Machine-learning estimates, not calculations

{"compound": "Pnma Ni2Si(100) covered by P4/mbm YB4(001)", "method": "ML-predicted r2SCAN+rVV10", "work of separation [J/m²]": 3.59}
{"compound": "P-3m1 BaMg2Bi2(10-11) covered by Pm-3m HoRh(100)", "method": "ML-predicted r2SCAN+rVV10", "remark": "this method failed a lab check: work of separation", "work of separation [J/m²]": 1.93}
{"compound": "P6/mmm YSi2(10-11) on P63/mmc ZrNi3(10-10)", "method": "ML-predicted r2SCAN+rVV10", "work of separation [J/m²]": 3.48}
{"compound": "P4/mbm V3B2(100) on P4/nmm PbClF(001)", "method": "ML-predicted r2SCAN+rVV10", "remark": "this method failed a lab check: work of separation", "work of separation [J/m²]": 1.57}
{"compound": "Fm-3m ZrN(100) on P4/mmm TiAlN2(001) [rock salt (100)]", "method": "ML-predicted r2SCAN+rVV10", "work of separation [J/m²]": 1.57}
{"compound": "P-3m1 Ta2C(10-10) covered by P4/mmm PdHg(101)", "method": "ML-predicted r2SCAN+rVV10", "work of separation [J/m²]": 3.94}
{"compound": "P21/c As2S3(010) covered by R-3m Sb2Te3(0001)", "method": "ML-predicted r2SCAN+rVV10", "work of separation [J/m²]": 0.24}
{"compound": "Pm-3m PaIr3(111) covered by F-43m NiMnSb(110)", "method": "ML-predicted r2SCAN+rVV10", "work of separation [J/m²]": 3.31}
{"compound": "R-3c Al2O3(0001) covered by P6222 TaGe2(0001)", "method": "ML-predicted r2SCAN+rVV10", "remark": "this method failed a lab check: work of separation", "work of separation [J/m²]": 1.52}
{"compound": "Fm-3m Li2Te(111) covered by Im-3m Cs(110)", "method": "ML-predicted r2SCAN+rVV10", "remark": "this method failed a lab check: work of separation", "work of separation [J/m²]": 0.31}
{"compound": "Fd-3m C(110) covered by Fm-3m NdSe(100)", "method": "ML-predicted r2SCAN+rVV10", "remark": "this method failed a lab check: work of separation", "work of separation [J/m²]": 2.37}
{"compound": "P63/mmc Zn(0001) on R-3m RbHoS2(10-14)", "method": "ML-predicted r2SCAN+rVV10", "remark": "this method failed a lab check: work of separation", "work of separation [J/m²]": 0.67}
{"compound": "TiN(001) on a TiO2(001) (brookite type) substrate", "method": "ML-predicted r2SCAN+rVV10", "remark": "this method failed a lab check: a work of adhesion's change between two substrates", "work of separation [J/m²]": 1.41}
{"compound": "Cmcm HfGe2(010) covered by Cmcm Pd3S(110)", "method": "ML-predicted r2SCAN+rVV10", "work of separation [J/m²]": 3.31}
{"compound": "Fm-3m BaSe(100) covered by P4/mmm NbIr(101)", "method": "ML-predicted r2SCAN+rVV10", "remark": "this method failed a lab check: work of separation", "work of separation [J/m²]": 1.56}
{"compound": "Pnma PtGe(101) covered by Cmcm YGe(111)", "method": "ML-predicted r2SCAN+rVV10", "work of separation [J/m²]": 2.41}
{"compound": "F-43m GaSb(110) covered by Fm-3m ThP(100)", "method": "ML-predicted r2SCAN+rVV10", "remark": "this method failed a lab check: work of separation", "work of separation [J/m²]": 1.06}
{"compound": "I4/mmm MoSi2(001) on I4/mmm Bi2O2Se(103)", "method": "ML-predicted r2SCAN+rVV10", "remark": "this method failed a lab check: work of separation", "work of separation [J/m²]": 1.64}
{"compound": "Fd-3m ZnCr2O4(110) covered by P63/mmc Zr2InN(0001)", "method": "ML-predicted r2SCAN+rVV10", "remark": "this method failed a lab check: work of separation", "work of separation [J/m²]": 3.45}
{"compound": "C2/m BaBiO3(10-1) covered by P4/nmm SrHBr(001)", "method": "ML-predicted r2SCAN+rVV10", "work of separation [J/m²]": 0.67}
{"compound": "Fd-3m La2Sn2O7(100) covered by I4/mmm Mn2Au(001)", "method": "ML-predicted r2SCAN+rVV10", "remark": "this method failed a lab check: work of separation", "work of separation [J/m²]": 2.65}
{"compound": "Fd-3m Bi2Ru2O7(110) covered by P4/nmm ZrSiS(001)", "method": "ML-predicted r2SCAN+rVV10", "work of separation [J/m²]": 1.5}
{"compound": "V(110) on a VSi-ended A15-type V3Si(001) substrate", "method": "ML-predicted r2SCAN+rVV10", "remark": "this method has passed no lab check, and failed one on pairs that react", "work of separation [J/m²]": 5.18}
{"compound": "Fm-3m DyH2(111) on Pm-3m TbHg(100)", "method": "ML-predicted r2SCAN+rVV10", "work of separation [J/m²]": 1.63}
{"compound": "Pm-3m ZrIr3(100) on C2/m Ni3Sn4(001)", "method": "ML-predicted r2SCAN+rVV10", "work of separation [J/m²]": 4.58}
{"compound": "P63/mmc Pm(0001) covered by P-6m2 WN(0001)", "method": "ML-predicted r2SCAN+rVV10", "work of separation [J/m²]": 4.54}
{"compound": "I4/mmm Gd2BiO2(103) covered by Fm-3m Au(100)", "method": "ML-predicted r2SCAN+rVV10", "work of separation [J/m²]": 1.53}
{"compound": "I4/mcm Ba3SiO5(001) covered by P43212 ZnP2(001)", "method": "ML-predicted r2SCAN+rVV10", "work of separation [J/m²]": 1.01}
{"compound": "R-3c Zr3O(11-23) covered by P4/nmm TaMoN(001)", "method": "ML-predicted r2SCAN+rVV10", "work of separation [J/m²]": 3.09}
{"compound": "P63/mcm Hf5Si3(10-11) covered by I4/mmm Gd2BiO2(103)", "method": "ML-predicted r2SCAN+rVV10", "work of separation [J/m²]": 2.28}
{"compound": "I4/mcm Hf2Si(101) covered by Im-3m Mo(100)", "method": "ML-predicted r2SCAN+rVV10", "work of separation [J/m²]": 4.77}
{"compound": "Sr(111) on V2C(110) (ζ-Fe2N structure)", "method": "ML-predicted r2SCAN+rVV10", "remark": "this method has passed no lab check, and failed one on pairs that react", "work of separation [J/m²]": 2.07}